# Estimates from a network trained on simulations for materials that may not exist (not simulated directly)

ML-r2SCAN+rVV10 run on Al(001) on LaAlO3(10−14) (rhombohedral perovskite structure) (remark: this method failed a lab check) finished: wetting angle = 84 °
ML-r2SCAN+rVV10 run on Hf (0001)/Ti5Si3 (10−10) (remark: this method failed a lab check) finished: wetting angle = 27 °
ML-r2SCAN+rVV10 run on TiN(001) on LaOCl(001) (matlockite structure) (remark: this method failed a lab check) finished: wetting angle = 144 °
ML-r2SCAN+rVV10 run on Os(0001) on B-ended ReB2(0001) (rhenium diboride structure) (remark: this method failed a lab check) finished: wetting angle = 86 °
ML-r2SCAN+rVV10 run on NiAl (110)/Al-terminated Ta2AlC (0001) (remark: this method failed a lab check) finished: wetting angle = 53 °
ML-r2SCAN+rVV10 run on CuAu(101) on NaTaO3(120) (orthorhombic perovskite structure) (remark: this method failed a lab check) finished: wetting angle = 124 °
ML-r2SCAN+rVV10 run on Ni (111)/TiB (101) (remark: this method failed a lab check) finished: wetting angle = 36 °
ML-r2SCAN+rVV10 run on Pb (001)/Ti-terminated Ti5Si3 (10−11) (remark: this method failed a lab check) finished: wetting angle = 0 °